{"compound": "In0.9375Al0.0625As0.875Sb0.125/Al0.875Ga0.125Sb on GaSb(001)", "method": "ML-HSE06+SOC", "remark": "this method failed a lab check", "valence band offset E_v(In0.9375Al0.0625As0.875Sb0.125) − E_v(Al0.875Ga0.125Sb) [eV]": -0.15}
{"compound": "Ru2ZrAl", "space_group": "Fm-3m, #225", "system": "neutral aluminum monovacancy (V_Al), Al-rich", "method": "ML-DFT-r2SCAN", "formation energy [eV]": 4.31}
{"compound": "amorphous Bi68Si22Lu10 oxynitride with 30% N", "method": "ML-r2SCAN+rVV10", "remark": "a learned potential made the glass", "modulus of elasticity [GPa]": 63}
{"compound": "Li2Sr2ThS5", "space_group": "C2/m", "method": "ML-r2SCAN+rVV10", "shear modulus G [GPa]": 26.9}
{"compound": "Ce2CuCd3", "space_group": "P6/mmm, #191", "method": "ML-DFT-r2SCAN", "predicted E_gap [eV]": 0.00}
{"compound": "ordered K0.25Rb0.75ThSc2Te2 (11-20) surface", "space_group": "R32, #155", "method": "ML-r2SCAN+rVV10", "specific surface energy [J/m²]": 0.64}
{"compound": "Sr3KV4O12", "space_group": "Cm", "method": "ML-r2SCAN+U", "predicted E_gap [eV]": 0.50}
{"compound": "CdFe2Te4", "space_group": "P21, #4", "system": "300 K", "method": "ML-DFT-r2SCAN", "lattice thermal conductivity κ_pure of isotopically pure material [W/(m K)]": 1.47}
{"compound": "TaN/GaN(10-10) interface", "method": "ML-DFT-r2SCAN", "interface energy per unit area [J/m²]": -0.83}
{"compound": "K6SbPS8", "space_group": "R3c", "method": "ML-r2SCAN and r2SCAN+rVV10", "static k value": 6.8}
{"compound": "BeSb2 (0 1 0) surface", "space_group": "Pna21, #33", "method": "ML-DFT-r2SCAN", "specific surface energy [J/m²]": 0.52}
{"compound": "glassy Si-Y-O (cation ratio Si:Y = 75:25)", "method": "an ML model of a learned potential", "mass per unit volume [g/cc]": 2.91}
{"compound": "Ba/GaN(0001) interface", "method": "ML-DFT-r2SCAN", "interface energy per unit area [J/m²]": 0.91}
{"compound": "P42/mnm TaO2(100) on P42/nmc ZrO2(001)", "method": "ML-r2SCAN+rVV10", "remark": "this method failed a lab check", "interface separation energy [J/m²]": 2.23}
{"compound": "interface between Li(110) and TiSi(110)", "method": "ML-r2SCAN+rVV10", "remark": "this method failed a lab check", "work of interfacial separation per unit area [J/m²]": 1.76}
{"compound": "hexagonal YInO3", "space_group": "P63cm, #185", "system": "tin substituting for indium (Sn_In)", "method": "an ML model of the study of a defect (r2SCAN, against HSE06's band edges)", "remark": "further charges may be stable", "ΔE_f of the defect at midgap under optimal growth conditions for its formation [eV]": -0.94}
{"compound": "Ca5Ni3Al2", "space_group": "I213, #199", "method": "ML-DFT-r2SCAN", "intrinsic resistivity at 300 K [μΩ·cm]": 41.0}
{"compound": "Zr6MnNi12LiAl6", "space_group": "R-3, #148", "method": "ML-DFT-PBEsol", "shear modulus G [GPa]": 56}
{"compound": "interface between V(110) and NaF(110)", "method": "ML-r2SCAN+rVV10 with HSE06 band edges", "φ_Bn [eV]": 1.80}
{"compound": "Ba5As6P4Se20", "space_group": "Pban, #50", "method": "ML-r2SCAN+rVV10", "electron effective mass m* [m_0]": 0.93}
{"compound": "LaPt5/GaSb(001) interface", "method": "ML-r2SCAN with HSE06 band edges", "remark": "this method failed a lab check", "φ_Bn [eV]": 0.40}
{"compound": "amorphous P95K3Ta2 oxynitride with 50% N", "method": "ML-r2SCAN+rVV10", "remark": "a learned potential made the glass", "modulus of elasticity [GPa]": 117}
{"compound": "ordered K0.5Rb1.5Te", "space_group": "Cmce, #64", "method": "ML-r2SCAN+rVV10", "B_0 [GPa]": 13.2}
{"compound": "KMgInBr6", "space_group": "P-31c, #163", "method": "ML-r2SCAN+rVV10", "electron effective mass m* [m_0]": 0.93}